At the ML-r2SCAN meta-GGA level, Sc6Cu5Ni (Cmmm) shows an rms band velocity at the Fermi level of 4.75 ×10⁵ m/s.

At the ML-r2SCAN meta-GGA level, BaY3Ag2 (C2/m) shows an rms band velocity at the Fermi level of 2.23 ×10⁵ m/s.